- TaAmP2 in Imm2: ML-r²SCAN elastic stiffness constant C33 193 GPa
- YAsF₈ in P2₁/m, #11: ML-HSE06 sub-bandgap reflectance 0.0339
- BeAl₂CoAuSe₂ in Amm2, #38: ML-r²SCAN reflectivity at 650 nm 40.0 %
- a-Sn–Ta–Si–O (23.3 at.% Sn, 5.5 at.% Ta, 3.6 at.% Si and 67.6 at.% O): ML-r2SCAN+rVV10 (remark: a learned potential made the glass) mean bond distance 2.013 Å
- BaCuAs13H8N11 in P21: ML-r2SCAN+rVV10 predicted hydrostatic deformation potential of the lowest direct gap (dE/d ln V) 0.52 eV
- Ba₆Sr₂Ag₁₃Pt in Cmm2, #35: ML-r²SCAN L* value 79.5
- Fm-3m Pd (100) on Fd-3m Si (111), lattice match 3: ML-r2SCAN+rVV10 interfacial dipole energy 0.28 eV
- VSn in Cmcm, #63: ML-r²SCAN mass density 7.06 g/cm³
- P-62m TaN(11-20) on Ia-3 Mg3P2(110): ML-r2SCAN+rVV10 with HSE06 band edges (remark: this method failed a lab check) φBp 1.25 eV
- BaSrCl₄ in R-3m, #166: ML-r2SCAN + spin-orbit coupling VB spin splitting 0.00 meV
- C₈H₆F₃NO in P-1, #2: ML-r2SCAN+rVV10 shifted to the HSE06 gap Abbe number 21.0
- Ba₂ZnO₃ in C2/c, #15: ML-r²SCAN Froehlich coupling parameter of the electron polaron 2.21